# Properties predicted by machine learning (not simulated directly)

Nb32BeMg15O96 (C2), lithium on the magnesium site / ML-r2SCAN with HSE06 band edges (remark: further charges may be stable) / ε(0/-1) − Ev: 1.08 eV